Predictions of a model fitted to DFT:

When CaZr0.75Sn0.25O3/CaSnO3 on SrHf0.5Sn0.5O3(001) is calculated with an ML model of a dielectric-dependent hybrid with spin–orbit coupling (remark: this method failed a lab check), the band offset VBM(first layer) − VBM(second layer) is 0.2 eV.